Ba₂InPb₂ [Cmc2₁] by ML-r²SCAN+rVV10 => interband ε2 (3 eV) 13.2
Ag₉InAl₂ [P4/mmm] by ML-r2SCAN meta-GGA => interband ε2 (3 eV) 6.22
CaErSnAu₂ [P1] by ML-r2SCAN meta-GGA => interband ε2 (3 eV) 11.6
ThSrTe [I4/mmm] by ML-r²SCAN+rVV10 => interband ε2 (3 eV) 5.63